These calculated values have been blurred a little, so none is exact.

The approximate HSE06 functional places the E_b (neutral pair from neutral constituents, energy released on pairing) for a pair made of a substitutional silicon dopant and the hydrogen interstitial (Si_C–H_i) in diamond (carbon) (remark: Si_C–H_i(0) is lower with its parts further apart) at -0.1 eV.
With exchange and correlation described by approximate HSE06, the E_b (neutral pair from neutral constituents, energy released on pairing) for a pair made of magnesium on the titanium site and yttrium on the titanium site (Mg_Ti–Y_Ti) in anatase titanium dioxide (remark: the host may rearrange around Mg_Ti–Y_Ti(0)) is about 1.04 eV.
The approximate HSE06 prediction for the E_b (neutral pair from neutral constituents, energy released on pairing) of a pair made of nitrogen on the oxygen site and nitrogen on the oxygen site (N_O–N_O) in rutile germanium dioxide (P4_2/mnm) is about 0.11 eV.
In the approximate HSE06 description of a pair made of hafnium on the zirconium site and an oxygen self-interstitial (Hf_Zr–O_i) in monoclinic zirconia (P2_1/c), the E_b (neutral pair from neutral constituents, energy released on pairing) is 0.01 eV.
Method: approximate HSE06; property: E_b (neutral pair from neutral constituents, energy released on pairing); structure: a pair made of magnesium on the aluminum site and the hydrogen interstitial (Mg_Al–H_i) in rhombohedral lanthanum aluminate (R-3c); value: about 5.2 eV.
Approximate HSE06 puts the E_b (neutral pair from neutral constituents, energy released on pairing) for a pair made of aluminum on the hafnium site and gallium on the hafnium site (Al_Hf–Ga_Hf) in HfZrO4 (HZO) (Pc, alloy with ordered site occupancy) (remark: the host may rearrange around Al_Hf–Ga_Hf(0)) at 1.16 eV.
Here the E_b (neutral pair from neutral constituents, energy released on pairing) for a pair made of fluorine on the oxygen site and a missing oxygen atom (F_O–v_O) in α-quartz silica (P3_221) (remark: the host may rearrange around F_O(0)) is given by approximate HSE06 as 0.98 eV.
Entry for Li on Ga's site next to interstitial Be in wurtzite GaN (P63mc) (remark: Li_Ga–Be_i(0) can rearrange into a lower defect; Li_Ga–Be_i(0) is lower with its parts further apart; Li_Ga–Be_i can rearrange into a lower defect): approximate HSE06 E_b (neutral pair from neutral constituents, energy released on pairing) = about 8.54 eV.
